Machine-learning estimates for possibly hypothetical materials.

Y3ZnC3 (Pmma) by ML-DFT (r2SCAN) -> estimated band gap 0.0 eV
Dy₄Zn₃Si₃Te₂Se₁₃ (I4/mmm, tetragonal) by ML-r²SCAN+rVV10 -> hole mass 1.3 m_e